Approximate values: calculated results with some random noise added.

If you need the transition level above valence band (+2/+1) for a Zn atom occupying an Y lattice site (ZnY) in C-type Y2O3 (remark: the host may rearrange around Zn_Y(+1); the host may rearrange around Zn_Y(+2)), approximate hybrid DFT (HSE06) gives 0.47 eV.
The short answer is that the approximate DFT (r2SCAN) migration barrier (along [0 0 1]) for interstitial Cr (Cr_{i}) diffusion in orthorhombic Si2N2O (Cmc21, q=+1, unpaired electrons: 5) is about 0.09 eV.
In the approximate DFT (r2SCAN) description of Ti-vacancy-assisted migration of Ti-site Ga in rutile TiO2 (P42/mnm, q=-5) (remark: The guest and the vacancy have formal charges of one sign, so they may repel, and be kept together only by the definition), the top of the highest hop in which the guest moves is 1.57 eV.
Based on approximate hybrid DFT (HSE06), the binding energy (positive if they attract) (Fermi level at the conduction band's bottom) for the Sn–Sn complex (SnGa–SnGa) in GaAs is estimated at -0.2 eV.
Using approximate hybrid DFT (HSE06), we find that the binding energy (positive if they attract) (between neutral defects) for the H–O complex (H_{i}–O_{i}) in cubic Y2O3 (Ia-3) is 2.85 eV.
For the transition level above valence band (+2/0) of the Si–vacancy complex (SiGe–VGe) in argutite (GeO2) (remark: Si_Ge–v_Ge(+2) can rearrange into a lower defect; the host may rearrange around Si_Ge–v_Ge(0); Si_Ge–v_Ge can rearrange into a lower defect), approximate hybrid DFT (HSE06) yields 0.3 eV.
With exchange and correlation described by approximate DFT (r2SCAN), the segregation energy (from the interior of Ge) for Tl in place of Ge at the interface of GaAs on Ge(001) (0.78×10¹⁴ per cm²) is about -0.6 eV.
With exchange and correlation described by approximate DFT (r2SCAN), the energy relative to the main interface site (in place of Ge, in the first atomic layer of Ge) for zinc occupying Ge or Si lattice sites at the interface of germanium on (001)-oriented silicon (1.69×10¹⁴ cm⁻²) is about 0.22 eV.
The migration barrier (in all three dimensions) obtained with approximate hybrid DFT (HSE06) for Hf migration by the interstitial mechanism in GaP (F-43m, zinc-blende, charge 0, unpaired electrons: 2) is 1.36 eV.
